Approximate values from a learned model for known or invented materials (not simulated directly)

compound, symmetry, theory, remark, top zone-centre optical mode [cm⁻¹]
C11H11NO6, P-1, ML-DFT-r2SCAN, without LO-TO splitting, 3334
Na4EuGe2Te6, C2, ML-r2SCAN+rVV10, without LO-TO splitting, 240
PdZn2, P-1, ML-DFT-r2SCAN, without LO-TO splitting, 222
SmB2O4Br, P-1, ML-DFT-r2SCAN, without LO-TO splitting, 1524
CaPd3O4, Pm-3n, ML-DFT-r2SCAN, without LO-TO splitting, 569
BaAgRh5S8O2, Pnma, ML-DFT-r2SCAN, without LO-TO splitting, 617
Ba3CaFe2O9, P63/mmc, ML-DFT-r2SCAN, without LO-TO splitting, 756
BaZn, Pm-3m, ML-DFT-r2SCAN, without LO-TO splitting, 105
RbH4C2PO6, P21, ML-DFT-r2SCAN, without LO-TO splitting, 3225
Tb4Ta2Nb3Co4C5, Fm-3m, ML-DFT-r2SCAN, without LO-TO splitting, 695
silver antimony sulfide, C2/c, ML-r2SCANh, without LO-TO splitting, 344
NaH, Cmcm, ML-r2SCAN+rVV10, without LO-TO splitting, 796
GaAlSe3, P-3m1, ML-r2SCAN+rVV10, without LO-TO splitting, 380
CaLaCuS3, Pnma, ML-r2SCANh, without LO-TO splitting, 312
Ta3SbMo2O12, P-1, ML-r2SCAN+U, without LO-TO splitting, 867
RbCuBiSeO7, P2/m, ML-DFT-r2SCAN, without LO-TO splitting, 776